Machine-learned estimates follow: all values approximate what the named method would give, and none is a calculation or measurement. Some random noise has been added.

The table lists the ML-r²SCAN interface segregation energy (referenced to the dopant inside the semiconductor, negative if the best interface site attracts it) for substitutional Be on the Si site at the plane of contact between TaV2 and Si(110) (remark: an idealized interface) as -2.18 eV.
ML-HSE pair binding energy (neutral charge states, negative if unbound) for the nearest-neighbour configuration of one W atom adsorbed on the sheet and one As atom in place of a host S atom in WS2 monolayer: 1.59 eV.
For Ga(010) on rock salt-structured NaF(001) with Ti at an areal density of 2.9 nm^-2 trapped beneath the film (remark: not checked against measurements), ML-r²SCAN gives the relaxed film-substrate work of separation as about 0.50 J/m².
System: the Ni(111)/rutile-structured SnO2(110) interface with a sheet density of 9.3e14 O atoms per cm² (remark: not checked against measurements); functional: ML-r²SCAN; work of adhesion (energy per area to part the interface into relaxed surfaces, leaving the impurity where the energy is lower): 0.5 J/m².
Evaluating the neutral complex binding energy for an adsorbed N atom directly beside a single Ge atom replacing Te in MoTe2 monolayer with ML-HSE gives about 0.7 eV.
Entry for a pair made of N at an interstitial site and Re incorporated on the Sc sublattice in cubic scandium oxide: ML-HSE E_bind for neutral pair from neutral constituents (> 0 is attractive) = about 3.0 eV.
The dopant segregation energy (positive if the dopant prefers the semiconductor interior to every interface site) obtained with ML-r²SCAN for Bi substituting for Ge at the a-La0.6Al0.4O1.5/Ge(001) interface (remark: an idealized interface; a learned potential made the glass) is -0.5 eV.
For Sn on a host lattice site at the boundary between Si(001) and a film of ZrAg (remark: an idealized interface), the best-site segregation energy (interface minus semiconductor interior) at the ML-r²SCAN level of theory is -0.6 eV.
For a single As atom replacing Si at the boundary between Si(110) and a film of Pt7Cu (relaxed from COD 9017665) (remark: an idealized interface), the ML-r²SCAN segregation energy per dopant atom is about -1.13 eV.
The ML-HSE result for the binding energy (positive if they attract) (between neutral defects) of the Cu-Na pair (Cu_i–Na_i) in bromellite (BeO) is 1.9 eV.
The ML-r²SCAN+rVV10 result for the relaxed work of separation (impurity left on the energetically preferred surface) of the Ir(111)-on-antifluorite-structured Na2O(111) interface carrying an amount of Cl equivalent to 1/4 ML (remark: this method failed a lab check: a work of adhesion's change between two substrates) is 0.63 J/m².
